crystal	symmetry	method	electron density of states mass [m_e]
Ac2MgN2Cl2	I4/mmm	ML-r2SCAN+rVV10	0.58
tetragonal AgBa2F8La	No. 119	ML-r²SCAN	0.80
monoclinic As4BaMg2SrZn2	No. 4	ML-r2SCAN+rVV10	0.48
Cs2SbOBr5	I4mm	ML-r2SCAN+rVV10	0.47
tetragonal NiO8Se2Zn	No. 119	ML-r2SCAN+U	0.41
orthorhombic Ca2InSe5Tm	No. 58	ML-r2SCAN+rVV10	0.45
monoclinic F5FrRb4	No. 12	ML-r²SCAN	0.47
KAuSe5	Ibam	ML-r²SCAN	1.42
Mn5B10I20Br12Cl8	Ibam	ML-r2SCAN+U+rVV10	3.3
hexagonal As2F12Zn	No. 186	ML-r2SCAN+rVV10	0.72
monoclinic La2NiS5Zn	No. 4	ML-r2SCAN+rVV10	3.5
triclinic Cd2H5Mo2N5O8Sr2	No. 2	ML-r2SCAN+rVV10	7.3
monoclinic Ca2F16La3Pd	No. 4	ML-r²SCAN	14.9
C9H6ON	P1	ML-r2SCAN+rVV10	5.1
trigonal CoIn2NiO11RaS	No. 149	ML-r2SCAN+U	8.4
orthorhombic Cl7FeFrIn	No. 62	ML-r2SCAN+U+rVV10	17.0
monoclinic Cu2Fe3O24SbV6	No. 12	ML-r2SCAN+U	10.4
monoclinic H22C14Br2N13O8	No. 9	ML-r2SCAN+rVV10	10.6
trigonal AgF6Lu	No. 149	ML-r²SCAN	14.7
Mg4SbS2	Cmcm	ML-r2SCAN+rVV10	0.48
orthorhombic AlAmBa2O5	No. 55	ML-r2SCAN+U	7.0
monoclinic AsF8LaLi3Pb	No. 14	ML-r²SCAN	8.5
triclinic CuP2Pb2Se8	No. 1	ML-r2SCAN+rVV10	5.0
orthorhombic ClLaO7Pb6	No. 63	ML-r2SCAN+rVV10	0.63